amorphous Y44Si39La17 oxynitride with 34% N / ML-r²SCAN (remark: a learned potential made the glass) / predicted gap with tail states: 3.17 eV
amorphous Ga–As–S (8 at.% Ga, 32 at.% As and 60 at.% S) / ML-HSE (remark: a learned potential made the glass) / predicted gap without tail states: 2.47 eV
amorphous Ga69Se31 / ML-HSE (remark: a learned potential made the glass) / predicted gap without tail states: 1.96 eV
amorphous Sr-Si-Ta-O-N (cation ratio Sr:Si:Ta = 68:24:8, N/(N+O) = 0.34) / ML-HSE (remark: a learned potential made the glass) / predicted gap with tail states: 3.04 eV
amorphous Si-Al-Y-Ti-O-N (cation ratio Si:Al:Y:Ti = 38:37:22:3, N/(N+O) = 0.31) / ML-HSE (remark: a learned potential made the glass) / predicted gap with tail states: 3.97 eV
amorphous Ge18Sb7S67Te8 / ML-HSE (remark: a learned potential made the glass) / predicted gap without tail states: 2.54 eV
amorphous Si–As–Se (34 at.% Si, 30 at.% As and 36 at.% Se) / ML-r²SCAN+D3 (remark: a learned potential made the glass) / predicted gap without tail states: 1.83 eV
amorphous Sb75Mg25 oxynitride with 20% N / ML-r²SCAN (remark: a learned potential made the glass) / predicted gap with tail states: 2.20 eV